Compound & Symmetry & Case & Theory & Formation enthalpy [eV] \\
\hline
Zn2Cu2Ca3P4 & P-3m1, No. 164 & neutral Zn vacancy, Zn-rich & ML-r²SCAN+rVV10 & 0.53 \\
C13H18N2O4 & Cc & neutral O vacancy, O-rich & ML-r²SCAN & 2.31 \\
Zn3Ni2P & Fd-3m, No. 227 & neutral Zn vacancy, Zn-rich & ML-r²SCAN & 0.80 \\
Ga2Sr3BaP2O12 & Ibam, No. 72 & neutral O vacancy, O-rich & ML-r²SCAN & 4.78 \\
In3AgP2Se2 & P-4m2, No. 115 & neutral Ag vacancy, Ag-rich & ML-r²SCAN+rVV10 & 0.56 \\
Y3Rh4Al2 & C2/m, No. 12 & neutral Al vacancy, Al-rich & ML-r²SCAN & 2.83 \\
W3Cd12Mn8O31 & P21, No. 4 & neutral W vacancy, W-rich & ML-r²SCAN+U & 7.87 \\
Sc7Ge2N10 & P-3m1, No. 164 & neutral N vacancy, N-rich & ML-r²SCAN & -0.38 \\
Pt7CrHf & P-6, No. 174 & neutral Hf vacancy, Hf-rich & ML-r²SCAN & 5.18 \\
In3ZnLa & I4mm, No. 107 & neutral La vacancy, La-rich & ML-r²SCAN & 2.91 \\
Ru2LuSc3 & P4/mmm, No. 123 & neutral Sc vacancy, Sc-rich & ML-r²SCAN & 2.90 \\
Ca2AsBr & R-3m, No. 166 & neutral Br vacancy, Br-rich & ML-r²SCAN & 4.28 \\
AlIn2Te3 & C2/m, No. 12 & neutral In vacancy, In-rich & ML-r²SCAN & 1.47 \\
GaHfScGe3 & Amm2, No. 38 & neutral Ge vacancy, Ge-rich & ML-r²SCAN & 0.96 \\
Cr3MnB8 & Pm & neutral Cr vacancy, Cr-rich & ML-r²SCAN & 2.18 \\
Ti2NiO5 & Cmcm, No. 63 & neutral O vacancy, O-rich & ML-r²SCAN & 4.95 \\
Al2Ti5C3 MAX phase & - & neutral Al vacancy, Al-rich & ML-r²SCAN & 3.01 \\
Ta3MgCu4O12 & R3, No. 146 & neutral O vacancy, O-rich & ML-r²SCAN+U & 3.63 \\
Ta3TiSr4O12 & Im-3m, No. 229 & neutral O vacancy, O-rich & ML-r²SCAN & 6.73 \\
Cs2PbCdO4 & I-4 & neutral Pb vacancy, Pb-rich & ML-r²SCAN & 5.85 \\
CuPd4La2Sb3 & P-4m2, No. 115 & neutral La vacancy, La-rich & ML-r²SCAN & 4.32 \\
MgFeGaO4 & Imma & neutral O vacancy, O-rich & ML-r²SCAN+U & 4.99 \\
Y2O2Se & I4/mmm & neutral O vacancy, O-rich & ML-r²SCAN & 6.74 \\
Rb4UPu3S8 & R-3m & neutral S vacancy, S-rich & ML-r²SCAN & 4.82 \\